Surrogate-model predictions

the diamond-structured C(111)–Be(0001) interface was studied in surrogate r²SCAN+rVV10 (remark: this method failed its lab check), where its work of separation equals 0.95 J/m².
Within surrogate r²SCAN+rVV10, I4/mmm WSi2(110) on Im-3m Ta(110) is found to have a work of separation of 5.27 J/m².
Ti₂C(100) on a BaAg₂(112) substrate was studied in surrogate r²SCAN+rVV10, where its work of separation equals 1.78 J/m².
Within surrogate r²SCAN+rVV10, ScAl₃(110) on a Cu₆Sn₅(100) substrate is found to have a work of separation of 2.25 J/m².